Learned estimates of DFT results for real and hypothetical materials (not calculations).

hexagonal Ti6AlSn (space group P-6m2, hexagonal) by ML-DFT-r2SCAN => sunlight absorbed by an opaque piece 41.6 %
orthorhombic CaY3Sc2In6 (space group Immm, orthorhombic) by ML-DFT-r2SCAN => sunlight absorbed by an opaque piece 41.7 %
Y5Tl3Ag2Pd3Au2 (space group C2/m) by ML-DFT-r2SCAN => sunlight absorbed by an opaque piece 41.4 %
hexagonal NbPdSn (space group P6_3/mmc, hexagonal) by ML-DFT-r2SCAN => sunlight absorbed by an opaque piece 45.9 %
AlNi4S8 (space group F-43m) by ML-DFT-r2SCAN => sunlight absorbed by an opaque piece 57.2 %
orthorhombic La2ZrNiSb2Al3 (space group Amm2, orthorhombic) by ML-DFT-r2SCAN => sunlight absorbed by an opaque piece 47.8 %
CaRh4In8 (space group I4/mmm) by ML-DFT-r2SCAN => sunlight absorbed by an opaque piece 39.7 %
monoclinic HfRuAl2 (space group P2_1/m, monoclinic) by ML-DFT-r2SCAN => sunlight absorbed by an opaque piece 44.8 %